Machine-learning estimates, not calculations

δ-NbN (100) on a tetragonal VNi3 (001) substrate | ML-estimated r2SCAN+rVV10 | work of separation 3.16 J/m²
monoclinic Co2Al9 (001) on an orthorhombic BaZnOS (010) substrate | ML-estimated r2SCAN+rVV10 (remark: this method failed a lab check: work of separation) | work of separation 0.83 J/m²
cubic Ca (100) on a bcc Cs (100) substrate | ML-estimated r2SCAN+rVV10 | work of separation 0.33 J/m²
Cmcm LaRh(001) on Pnma Co2Si(001) | ML-estimated r2SCAN+rVV10 | work of separation 3.21 J/m²
P63/mmc Tm(10-11) on P63/mmc Mg(0001) | ML-estimated r2SCAN+rVV10 | work of separation 1.79 J/m²
tetragonal BaNb4O6 (100) on a tetragonal Co2B (101) substrate | ML-estimated r2SCAN+rVV10 | work of separation 3.75 J/m²
cubic CoAl (110) on a monoclinic ZnV2O6 (001) substrate | ML-estimated r2SCAN+rVV10 (remark: this method failed a lab check: work of separation) | work of separation 1.39 J/m²
V (110)/YAlO3 (001) | ML-estimated r2SCAN+rVV10 (remark: this method failed a lab check: a work of adhesion's change between two substrates) | work of separation 2.46 J/m²
Fm-3m TiC(100) on P63/mmc Mo2GaC(0001) | ML-estimated r2SCAN+rVV10 | work of separation 4.42 J/m²
Fm-3m Al(111) on Fm-3m InTe(111) | ML-estimated r2SCAN+rVV10 | work of separation 0.93 J/m²
cubic CaO (100) on a monoclinic GeS2 (001) substrate | ML-estimated r2SCAN+rVV10 | work of separation 0.43 J/m²
Fm-3m Ir2P(110) on Cmce CoGe2(111) | ML-estimated r2SCAN+rVV10 | work of separation 2.85 J/m²